formula & symmetry & method & direct-transition absorption coefficient α(589 nm) [per μm] \\
\hline
Lu(OH)3 & P63/m & ML-r2SCAN shifted to the HSE06 gap & 0 \\
YMnSi4CN5 & P21 & ML-r2SCAN shifted to the HSE06 gap & 0 \\
InAl3(BO3)4 & R32 & ML-r2SCAN shifted to the HSE06 gap & 0 \\
Na2PbSnF8 & P-1 & ML-r2SCAN shifted to the HSE06 gap & 0 \\
ScTi3N5 & Cm & ML-r2SCAN+rVV10 shifted to the HSE06 gap & 6 \\
BaCaSi & P4/nmm & ML-r2SCAN shifted to the HSE06 gap & 40 \\
SrPbCl4 & P2/m & ML-r2SCAN shifted to the HSE06 gap + SOC & 0 \\
ZrTiRh2Bi2 & P-31m & ML-r2SCAN shifted to the HSE06 gap & 44 \\
Co(PF6)2 & P-1 & ML-r2SCAN+U shifted to the HSE06 gap & 0 \\
BaSr2Mg2CoS9 & C2/m & ML-r2SCAN shifted to the HSE06 gap & 14 \\
CaAl2O4 & Imma & ML-r2SCAN shifted to the HSE06 gap & 0 \\
NaLiGa2H8 & R-3 & ML-r2SCAN shifted to the HSE06 gap & 0 \\